TiNb5 (#12) / ML-r2SCAN meta-GGA / estimated bandgap 0.00 eV
Ga7C2 (#12) / ML-r2SCAN meta-GGA / estimated bandgap 0.00 eV
RbTl3Cr3In7GeBr24 (#149) / ML-r2SCAN+U+rVV10 / estimated bandgap 0.71 eV
Ba4Ag2O (#139) / ML-r2SCAN meta-GGA / estimated bandgap 0.00 eV